Values estimated by a neural network for known or invented materials (not simulated directly):

With ML-r2SCAN+rVV10, we obtain for C8H9FN4S in P-1 an electron effective mass of 5.4 electron masses.

With ML-r2SCAN+rVV10, we obtain for Ag2SiTeS2 in Imm2 an electron effective mass of 0.219 electron masses.

With ML-HSE06 with spin-orbit coupling where it matters, we obtain for RhVO4 in C2/m (carriers: electrons) an electron effective mass of 1.48 electron masses.

With ML-r2SCAN+U, we obtain for MgCo2F6 in P-31m an electron effective mass of 31 electron masses.

With ML-r2SCAN meta-GGA, we obtain for CaPbGa4O8 in Imm2 an electron effective mass of 1.14 electron masses.

Calculations on Na3Sb2ScS6 in P21212 with ML-r2SCAN meta-GGA yield an electron effective mass of 0.70 electron masses.

Calculations on GdCrPa2O8 in Cmmm with ML-r2SCAN meta-GGA yield an electron effective mass of 6.6 electron masses.

Calculations on Rb2PtSe2 in C2 with ML-r2SCAN+rVV10 yield an electron effective mass of 0.95 electron masses.

With ML-r2SCAN+rVV10, we obtain for PtHfSe4 in C2/m an electron effective mass of 0.53 electron masses.

With ML-r2SCAN meta-GGA, we obtain for Rb5Se4O6 in P2_1/m an electron effective mass of 11.4 electron masses.

Calculations on Tl2HgSiS4 in I-42m with ML-r2SCAN+rVV10 yield an electron effective mass of 0.41 electron masses.

With ML-r2SCAN meta-GGA, we obtain for V2TePd2Se4O18 in R3m an electron effective mass of 7.9 electron masses.

Calculations on Ca3Dy2Re3O15F3 in P-1 with ML-r2SCAN meta-GGA yield an electron effective mass of 6.6 electron masses.

With ML-r2SCAN+rVV10, we obtain for La2NI2F in Ibam an electron effective mass of 0.73 electron masses.

Calculations on monoclinic KGdW2O8 with ML-r2SCAN meta-GGA yield an electron effective mass of 4.8 electron masses.

With ML-r2SCAN meta-GGA, we obtain for Al2SnO(FeO3)2 in R32 an electron effective mass of 1.61 electron masses.

Calculations on RaSi6C8 in Imm2 with ML-r2SCAN meta-GGA yield an electron effective mass of 0.65 electron masses.

Calculations on CsBe2Cl5 in C2 with ML-r2SCAN+rVV10 yield an electron effective mass of 0.47 electron masses.

Calculations on C7H10FNSe4S in P-1 with ML-r2SCAN+rVV10 yield an electron effective mass of 2.67 electron masses.

With ML-r2SCAN meta-GGA, we obtain for LuAsS3O in P-42m an electron effective mass of 0.64 electron masses.

Calculations on C8H24AuIP2 in Cmcm with ML-r2SCAN+rVV10 yield an electron effective mass of 0.85 electron masses.

With ML-r2SCAN meta-GGA, we obtain for Ba2BiH in P4/nmm an electron effective mass of 0.36 electron masses.

With ML-r2SCAN+rVV10, we obtain for Zn2Al2Te5 in C2 an electron effective mass of 0.39 electron masses.

Calculations on Sr2SbNiO6 in I4/m with ML-r2SCAN+U yield an electron effective mass of 1.39 electron masses.